ML-DFT (r2SCAN) predicts that Ge1 S1 Y2 (space group I4<sub>1</sub>/amd) has a magnetic moment per atom of 0.00 μB per atom.